FeTa on amorphous Al2O3 by ML-r2SCAN (remark: a learned potential made the glass) => work of separation with slabs frozen at the interface geometry 2.82 J/m^2
crystalline AlW on amorphous Al2O3 by ML-r2SCAN (remark: a learned potential made the glass) => work of separation with slabs frozen at the interface geometry 2.29 J/m^2
amorphous ZrO<sub>2</sub> with a PtSc metal gate by ML-r2SCAN (remark: a learned potential made the glass) => work of separation with slabs frozen at the interface geometry 3.35 J/m^2
amorphous ZrO<sub>2</sub> with a Cd<sub>3</sub>Os metal gate by ML-r2SCAN (remark: a learned potential made the glass) => work of separation with slabs frozen at the interface geometry 0.62 J/m^2
amorphous Al<sub>2</sub>O<sub>3</sub> with a crystalline W<sub>3</sub>HfN<sub>4</sub> metal gate, with 7 O/nm² at the interface by ML-r2SCAN (remark: a learned potential made the glass) => work of separation with slabs frozen at the interface geometry 3.40 J/m^2
amorphous HfSiO<sub>4</sub> with a Nb<sub>3</sub>Ga metal gate by ML-r2SCAN (remark: a learned potential made the glass) => work of separation with slabs frozen at the interface geometry 1.25 J/m^2
CoSc on amorphous ZrO2 by ML-r2SCAN (remark: a learned potential made the glass) => work of separation with slabs frozen at the interface geometry 4.03 J/m^2
largely disordered CdPt on amorphous HfO2 by ML-r2SCAN (remark: a learned potential made the glass) => work of separation with slabs frozen at the interface geometry 1.41 J/m^2